## trigonal HgO [#154]
ML-r2SCAN and r2SCAN+rVV10 results
ε(0): 11.2

## monoclinic FeVO4 [#9]
ML-r2SCAN meta-GGA results
ε(0): 25.1